Surrogate-model predictions

ML-predicted r²SCAN+rVV10 predicts that Fd-3m La2Sn2O7(100) on I-4 Cu2ZnSnS4(100) has a work of separation of 1.12 J/m2.
ML-predicted r²SCAN+rVV10 gives F-43m TmNiSb(110) on P-3m1 PtS2(0001) a work of separation of 1.37 J/m2.
ML-predicted r²SCAN+rVV10 predicts that P63/mmc LiO(10-10) on Cmcm CaPtO3(010) has a work of separation of 2.24 J/m2.
ML-predicted r²SCAN+rVV10 predicts that IrGe₄(10-11) [P3₁21] deposited on LuNbO₄(110) [C2/c] (remark: this method failed a lab check: work of separation) has a work of separation of 0.94 J/m2.
ML-predicted r²SCAN+rVV10 predicts that FePt(001) [P4/mmm] deposited on MnIr(110) [P4/mmm] has a work of separation of 4.73 J/m2.
ML-predicted r²SCAN+rVV10 gives CuAu(101)/Al-terminated Nb₂AlC(0001) (remark: this method has passed no lab check, and failed one on pairs that react) a work of separation of 3.22 J/m2.
ML-predicted r²SCAN+rVV10 gives Ti₅Si₄(001) [P4₁2₁2] deposited on PbS(100) [Fm-3m] (remark: this method failed a lab check: work of separation) a work of separation of 1.94 J/m2.
ML-predicted r²SCAN+rVV10 gives Ti₃AlN(111) [Pm-3m] deposited on ZrNi₃(0001) [P6₃/mmc] a work of separation of 4.1 J/m2.
ML-predicted r²SCAN+rVV10 gives AlInP₂(112) [P-4m2] [zincblende (110)] deposited on BaMgF₄(010) [Cmc2₁] a work of separation of 0.86 J/m2.
ML-predicted r²SCAN+rVV10 gives TbMg(100) [Pm-3m] deposited on ZnSiAs₂(110) [I-42d] (remark: this method failed a lab check: work of separation) a work of separation of 2.46 J/m2.
ML-predicted r²SCAN+rVV10 gives P4/mbm Ta3B2(110) on Fm-3m Cu(111) a work of separation of 3.89 J/m2.
ML-predicted r²SCAN+rVV10 gives Pd₇Se₄(100) [P2₁2₁2] deposited on LiO(10-10) [P6₃/mmc] (remark: this method failed a lab check: work of separation) a work of separation of 0.6 J/m2.
ML-predicted r²SCAN+rVV10 predicts that Sr(001)/MoC(10−10) (remark: this method has passed no lab check, and failed one on pairs that react) has a work of separation of 2.24 J/m2.
ML-predicted r²SCAN+rVV10 gives MgAg(110) [Pm-3m] deposited on ZrMo₂O₈(11-1) [C2/c] (remark: this method failed a lab check: work of separation) a work of separation of 1.37 J/m2.
ML-predicted r²SCAN+rVV10 gives LiGa(111) [Fd-3m] deposited on Nb₂GaC(0001) [P6₃/mmc] a work of separation of 2.48 J/m2.
ML-predicted r²SCAN+rVV10 gives NiSb(10-11) [P6₃/mmc] deposited on MgAg(110) [Pm-3m] a work of separation of 2.02 J/m2.